amorphous SiO₂–HfO₂ dielectric stack incorporating a layer of Ga–B–O with cation fractions of 75% Ga and 25% B
functional: ML-r²SCAN
remark: a learned potential made the glass; this method failed a lab check; the HfO2 is largely crystalline
Vth shift: 0.10 V

Ga₃InP₄ (gallium indium phosphide) (space group No. 121), vacant P site
functional: ML-r2SCAN with HSE06 band edges
remark: further charges may be stable
E(-1/0) - E_VBM: 1.2 eV